Surrogate-model predictions

Compound	Method	Remark	Work of separation [J/m2]
R-3 CrBr3(0001) on Fm-3m CdF2(111)	estimated r2SCAN+rVV10	-	0.29
MoP(0001) on Ru(0001)	estimated r2SCAN+rVV10	-	5.63
Cmcm ZrSi(010) on P21/c XeF3(11-1)	estimated r2SCAN+rVV10	this method failed a lab check: work of separation	4.39
Ni3Ge(110) on IrO2(101)	estimated r2SCAN+rVV10	-	3.2
YNiSb(110) on RbLaS2(10-14)	estimated r2SCAN+rVV10	-	0.86
TaSb2(001) on Ga2AsP(001) [zincblende (100)]	estimated r2SCAN+rVV10	this method failed a lab check: work of separation	2.01
Zr(0001)–polar orthorhombic hafnia-type ZrO2(110) interface	estimated r2SCAN+rVV10	this method failed a lab check: a work of adhesion's change between two substrates	2.47
Tl(10-11) on CuAu(101)	estimated r2SCAN+rVV10	-	1.58
ZrS2(0001) on PtS2(0001)	estimated r2SCAN+rVV10	-	0.35
Fm-3m Pt(100) on C2/c Bi2Ti4O11(201)	estimated r2SCAN+rVV10	this method failed a lab check: work of separation	1.13
ZnSe2(100) on Na3OCl(100)	estimated r2SCAN+rVV10	-	1.11
Pnma Ni2Si(101) on Cmcm NbB(010)	estimated r2SCAN+rVV10	-	4.74
Ce(111) on Ta-ended Ta2N(0001) (ε-Fe2N structure)	estimated r2SCAN+rVV10	this method has passed no lab check, and failed one on pairs that react	3.48
Bi(0001)–OsO2(101) interface	estimated r2SCAN+rVV10	this method has passed no lab check, and failed one on pairs that react	0.92
I4/m Ta4N5(100) on P4/nmm BaHCl(001)	estimated r2SCAN+rVV10	this method failed a lab check: work of separation	0.69
Fd-3m LuIr2(111) on Pnma SnS(100)	estimated r2SCAN+rVV10	this method failed a lab check: work of separation	1.83
Fm-3m Pd(110) on Pm-3m Ca3BiN(110)	estimated r2SCAN+rVV10	this method failed a lab check: work of separation	2.57
NbIr3(100) on BaMoO3(100)	estimated r2SCAN+rVV10	-	4.12
MgO(100) on PbCl2(100)	estimated r2SCAN+rVV10	-	0.25
P63/mcm Zr5Si3(10-10) on P4/mbm Nb3B2(110)	estimated r2SCAN+rVV10	-	4.95
CuAu3(100) on RbErO2(0001)	estimated r2SCAN+rVV10	this method failed a lab check: work of separation	0.48
R-3m PtCoO2(01-12) on P42/mnm Ti2N(210)	estimated r2SCAN+rVV10	-	3.99
Bi2Se3(0001) on KLaO2(10-14)	estimated r2SCAN+rVV10	-	0.41
Pd(111) on Ru5Si3(100)	estimated r2SCAN+rVV10	-	4.21
Pm-3m PrMg(110) on P63/mmc BN(0001)	estimated r2SCAN+rVV10	this method failed a lab check: work of separation	0.31
La(111)–CaMoO4(112) interface	estimated r2SCAN+rVV10	this method failed a lab check: a work of adhesion's change between two substrates	1.68
Fm-3m LaSe(100) on Pm-3n Nb3Pt(110)	estimated r2SCAN+rVV10	-	2.27
TiRe(100) on MgSiAs2(001)	estimated r2SCAN+rVV10	this method failed a lab check: work of separation	3.69
CuMnAs(100) on MoB2(10-14)	estimated r2SCAN+rVV10	-	2.69
ZrSi2(010) on TmAu(111)	estimated r2SCAN+rVV10	-	2.89
Ca3WO6(010) on GaP(110)	estimated r2SCAN+rVV10	-	1.36
Fm-3m Tl2PtCl6(110) on Pnma Sb2S3(100)	estimated r2SCAN+rVV10	-	0.2